Estimates for ideal, clean interfaces

Task: estimate the ML-r2SCAN+rVV10 result for Pmn21 Cu2ZnSiS4(010) on P-3m1 CaZn2As2(0001).
Answer: interface separation energy 0.55 J m-2

Q: What does ML-r2SCAN+rVV10 give for a film of Bi2Te3 (0001) on WS2 (0001)?
A: The interface separation energy is 0.27 J m-2.

Task: estimate the ML-r2SCAN+rVV10 result for a film of Ti3B4 (001) on CsGeI3 (11-20) (remark: this method failed a lab check: work of separation).
Answer: interface separation energy 1.53 J m-2

Q: What does ML-r2SCAN+rVV10 give for a film of ZrMo2 (100) on RhSi (100)?
A: The interface separation energy is 3.9 J m-2.

Task: estimate the ML-r2SCAN+rVV10 result for a film of SrRuO3 (010) on LaSF (001) (remark: this method failed a lab check: work of separation).
Answer: interface separation energy 2.12 J m-2

Task: estimate the ML-r2SCAN+rVV10 result for a film of MoB (001) on trigonal La2O3 (01-11) (remark: this method failed a lab check: work of separation).
Answer: interface separation energy 1.33 J m-2

Task: estimate the ML-r2SCAN+rVV10 result for a film of Co2FeGa (100) on Pd3Te2 (010).
Answer: interface separation energy 3.07 J m-2

Q: What does ML-r2SCAN+rVV10 give for a film of CrSb (0001) on Rb2PtCl6 (111) (remark: this method failed a lab check: work of separation)?
A: The interface separation energy is 1.34 J m-2.

Task: estimate the ML-r2SCAN+rVV10 result for a film of WP2 (111) on CoPt (100).
Answer: interface separation energy 3.51 J m-2

Q: What does ML-r2SCAN+rVV10 give for a film of Ta2B (211) on WP2 (010)?
A: The interface separation energy is 3.06 J m-2.

Q: What does ML-r2SCAN+rVV10 give for a film of MnIr (112) on Ta2C (0001)?
A: The interface separation energy is 4.91 J m-2.

Task: estimate the ML-r2SCAN+rVV10 result for a film of Bi2O2S (021) on AlAs (111)A.
Answer: interface separation energy 1.38 J m-2